{"compound": "melt-quenched amorphous La-B-O-N (cation ratio La:B = 90:10, N/(N+O) = 0.22)", "method": "ML-r²SCAN with HSE06's shift", "remark": "a learned potential made the glass; this method failed a lab check", "predicted Tauc gap energy ET [eV]": 3.16}
{"compound": "O5 S1 Sr2", "space_group": "C2/m, no. 12", "method": "ML-r2SCAN", "bulk modulus B0 [GPa]": 48.3}
{"compound": "As3 Cu1 Sr2 Zn2", "space_group": "P63/mmc, no. 194", "system": "(0001) slab", "method": "ML-r2SCAN", "valence band maximum below the vacuum level [eV]": 4.28}
{"compound": "melt-quenched amorphous Ge–As–Te (26 at.% Ge, 21 at.% As and 53 at.% Te)", "method": "ML-r²SCAN+D3", "remark": "a learned potential made the glass", "formation energy per atom [eV/atom]": 0.09}
{"compound": "Nb13 Zn3", "space_group": "Fm-3, no. 202", "system": "(100) slab", "method": "ML-r2SCAN", "work function Φ [eV]": 3.93}
{"compound": "Au1 Nb1", "space_group": "P21/m, no. 11", "system": "(10-1) slab", "method": "ML-LDA", "work function Φ [eV]": 4.79}
{"compound": "Ir1 Mn1 Rh1 Sb1", "space_group": "I-4m2, no. 119", "method": "ML-r2SCAN", "predicted band-gap energy [eV]": 0.00}
{"compound": "DyZnGa", "space_group": "P63mc", "system": "(10-10) surface", "method": "ML-r2SCAN", "γ_surf [J/m^2]": 1.68}
{"compound": "FeW5Ga2", "space_group": "Cmmm", "system": "(311) surface", "method": "ML-r2SCAN", "γ_surf [J/m^2]": 2.59}
{"compound": "Zn(10-10)–SnS monolayer interface", "method": "ML-r²SCAN+rVV10", "unrelaxed work of separation W_sep [J/m^2]": 0.52}
{"compound": "Bi1 K1 Re1 Tl1", "space_group": "Cmmm, no. 65", "method": "ML-r²SCAN, quasi-harmonic to first order", "mean linear thermal expansion coefficient at 300 K from r2SCAN [10⁻⁶/K]": 25.3}
{"compound": "In0.9375Al0.0625As/In0.1875Al0.8125As0.125Sb0.875 on GaSb(001)", "method": "ML-HSE06 + spin-orbit coupling", "remark": "this method failed a lab check", "VBO (In0.9375Al0.0625As relative to In0.1875Al0.8125As0.125Sb0.875) [eV]": -0.27}
{"compound": "BaCaPt2", "space_group": "P-6m2", "method": "ML-r2SCAN", "G [GPa]": 22.9}
{"compound": "Ge5 Ta3 V3 Y6", "space_group": "P-62m, no. 189", "method": "ML-r2SCAN", "E_f [eV/atom]": -0.52}
{"compound": "In0.5Ga0.5As0.5P0.5–Ge heterointerface, strained to In0.1875Al0.5625Ga0.25As (110)", "method": "ML-HSE06 + spin-orbit coupling", "remark": "this method failed a lab check", "VBO (In0.5Ga0.5As0.5P0.5 relative to Ge) [eV]": -0.77}
{"compound": "Al1 N2 Nb3", "space_group": "P63/mmc, no. 194", "system": "(11-23) slab", "method": "an ML model of the study of adsorption in HSE06 (starting from r²SCAN's structures)", "ΔE_ads(CO) at the HSE06 level [eV]": -2.20}
{"compound": "Br2 Cs3 H4 La1", "space_group": "C2, no. 5", "method": "ML-HSE06", "predicted band-gap energy [eV]": 3.71}
{"compound": "Fd-3m ZnCr2O4(100) on P-3m1 MgAl2C2(0001)", "method": "ML-r²SCAN+rVV10 with HSE06 band edges", "VBO (ZnCr2O4 relative to MgAl2C2) [eV]": -1.96}
{"compound": "monolayer MoSe2 on NiTe2", "method": "ML-r²SCAN+rVV10 with HSE06 band edges", "remark": "this method failed a lab check", "n-SBH [eV]": 0.80}
{"compound": "CdTiN2", "space_group": "I-42d", "method": "ML-r2SCAN", "remark": "without LO-TO splitting", "ω_max(Γ) [1/cm]": 769}
{"compound": "As4 Ca1 Cs4 In2", "space_group": "Pccm, no. 49", "system": "(110) slab", "method": "ML-r2SCAN", "γ_surf [J/m^2]": 0.22}
{"compound": "Al2 Pd1 Y1", "space_group": "P3m1, no. 156", "system": "(11-20) slab", "method": "ML-r2SCAN", "γ_surf [J/m^2]": 1.47}
{"compound": "As12 H12 Mg1", "space_group": "Cc, no. 9", "method": "ML-r²SCAN+rVV10", "average electron effective mass [m_e]": 1.03}
{"compound": "Ag1 Co3 Li1 Mn1 O8", "space_group": "C2/m, no. 12", "method": "ML-r²SCAN+U", "G [GPa]": 47.6}